Estimates, from a fitted model

# ML-estimated fundamental band gap [electron volts]; ML-estimated room-temperature thermal conductivity [W/(m K)]; ML-estimated Debye θ [K]; ML-estimated volume modulus [gigapascals]; ML-estimated isotropic shear modulus [GPa]
Li2Pd3F14 is 2.5, 2.45, 306, 28.6, 21
N2NiTa (space group R-3m) is 0.79, 15.4, 387, 232, 80
MgMn2O6Te is 2.9, 3.66, 506, 150, 71
Nb2S6Zn is 1.2, 3.15, 277, 44.9, 23
Ir0.06C0.94 (space group Fd-3m) is 2.8, 77, 890, 198, 150
OsSSe (space group P21/c) is 1.5, 13.0, 402, 192, 120
BiOsS is 0.59, 6.3, 307, 135, 80
Ba2SbSe5Yb is 1.4, 0.61, 191, 45.1, 21